ML estimates for materials that may not exist:

According to ML-r2SCAN meta-GGA, the (01-15) surface plane of Na3LaLu2Ta6O21 (R3) has an IP of 6.51 eV.
At the ML-r2SCAN meta-GGA level, the (011) surface plane of lithium bismuth gallium oxide (Li4BiGaO6) (C2) shows an IP of 5.98 eV.
According to ML-r2SCAN+U+rVV10, the (20-3) surface of CaNi2O4 (P-1) has an IP of 5.00 eV.
According to ML-r2SCAN meta-GGA, the (001) surface plane of GaSbTe (Pnma) has an IP of 5.16 eV.
At the ML-r2SCAN meta-GGA level, the (010) surface plane of intermetallic Mg2VNi3Bi3 (Cc) shows an IP of 4.20 eV.
At the ML-r2SCAN+rVV10 level, the (11-20) surface plane of ordered CdTe0.25Se0.75 (R3m) shows an IP of 5.67 eV.
According to ML-r2SCAN+rVV10, the (10-10) surface plane of YHF2 (P6_3/mmc) has an IP of 6.45 eV.
At the ML-r2SCAN meta-GGA level, the (130) surface plane of calcium zirconium oxide (Ca2ZrO4) (Pbam) shows an IP of 4.84 eV.
According to ML-r2SCAN meta-GGA, the (001) surface plane of rubidium strontium tantalum oxide (Rb2SrTa2O7) (I4/mmm) has an IP of 3.78 eV.
According to ML-r2SCAN+rVV10, the (102) surface plane of cesium cadmium bromide (CsCd2Br5) (I4/mcm) has an IP of 6.72 eV.
At the ML-r2SCAN meta-GGA level, the (010) surface of YSb(P2O7)2 (Pna21) shows an IP of 8.69 eV.
According to ML-r2SCAN meta-GGA, the (11-20) surface of NdCuO2 (R-3m) (remark: 4f levels left out) has an IP of 3.94 eV.
According to ML-r2SCAN meta-GGA, the (10-12) surface plane of magnesium nickel oxide (Mg2NiO3) (P-3m1) has an IP of 4.64 eV.
At the ML-r2SCAN meta-GGA level, the (101) surface plane of silver cadmium vanadium oxide (AgCdVO4) (P2_1/c) shows an IP of 6.20 eV.
At the ML-r2SCAN meta-GGA level, the (10-10) surface plane of magnesium beryllium aluminum phosphide (MgBe2AlP3) (P6_3) shows an IP of 5.07 eV.
According to ML-r2SCAN+rVV10, the (0001) surface plane of Rb2BeIn2Hg3S8 (R-3) has an IP of 4.31 eV.
At the ML-r2SCAN+rVV10 level, the (-111) surface plane of Na8(O2)(OH)6 (P-1) shows an IP of 3.59 eV.
According to ML-r2SCAN meta-GGA, the (010) surface of Ag2BiGaTe2S2 (Pc) has an IP of 5.42 eV.
At the ML-r2SCAN+D4 level, the (0001) surface of La2GeI2 (R-3m) shows an IP of 5.05 eV.
At the ML-r2SCAN+rVV10 level, the (110) surface of Te2Se2O3 (P1) shows an IP of 5.76 eV.
At the ML-r2SCAN+rVV10 level, the (2-1-12) surface of YGeTe3 (P-31m) shows an IP of 5.45 eV.
According to ML-r2SCAN meta-GGA, the (2-1-12) surface plane of BiGaSeO6 (P-31c) has an IP of 6.79 eV.
According to ML-r2SCAN+rVV10, the (010) surface plane of strontium aluminum antimonide (Sr3AlSb3) (Cmce) has an IP of 3.44 eV.
At the ML-r2SCAN+U+rVV10 level, the (210) surface of Sr2NiTeO6 (I4/m) shows an IP of 5.59 eV.